Neural-network predictions (not first-principles results)

ML-DFT (r2SCAN) run on Si0.45C0.39O0.1H0.06 glass (2.462 g/cc) (remark: a learned potential made the glass) finished: static dielectric constant = 9.8
ML-DFT (r2SCAN) run on Ta0.23Te0.11S0.66 glass (remark: a learned potential made the glass) finished: static dielectric constant = 15.5